These calculated values have been blurred a little, so none is exact.

Approximate r²SCAN puts the (2+/3+) triple donor level above the valence band for a strontium–nitrogen defect pair (Sr_Hf–N_O) in HfO2 (Pca21) (remark: the host may rearrange around N_O–Sr_Hf(+3)) at 0.4 eV.
Approximate HSE06 with spin–orbit coupling valence band offset of In0.9375Al0.0625As with respect to In0.9375Al0.0625As0.625P0.375 for the InAlAs (In fraction 0.9375)–In0.9375Al0.0625As0.625P0.375 heterointerface, strained to InAs0.5625P0.4375 (001): 0.15 eV.
Entry for a titanium–nitrogen defect pair (Ti_Hf–N_O) in HfO2 (Pca21): approximate r²SCAN minimum computed energy of the pair at 4.07 Å relative to the pair at its shortest separation (total charge -1) = about 0.09 eV.
The approximate HSE functional places the migration barrier Em in the [0 0 1] direction for potassium diffusing interstitially in β-N4Si3 (+1 charge state) at 0.4 eV.
With approximate HSE06 with spin–orbit coupling, the conduction band offset of Hg0.4375Mg0.5625S with respect to Hg0.625Cd0.375S for the HgCdS (Hg fraction 0.625)–HgMgS (Hg fraction 0.4375) heterointerface, strained to InP (001) is about 0.3 eV.
With exchange and correlation described by approximate HSE, the metastable (4−/3−) transition level above the valence band for a hydrogen–vacancy defect pair (H_i–V_Al) in alpha-Al2O3 (remark: the host may rearrange around v_Al–H_i(-4); v_Al–H_i(-4) may not be converged) is 5.60 eV.
System: Tl in place of Ge or Si at the interface of Si0.5Ge0.5 on Si(001) (1.69×10¹⁴ per cm²) (remark: the alloy is an ordered stand-in); functional: approximate HSE; energy of segregation to the interface from within Si0.5Ge0.5: -0.02 eV.
The approximate r²SCAN value of the Em (3D) for Cr migration by the vacancy mechanism in TiN (Fm-3m, rock-salt, on Ti's site, paired with a vacancy of Ti) (remark: The lowest form has the vacancy as far from the guest as the definition allows, so they may repel, and be kept together only by the definition) is 3.82 eV.
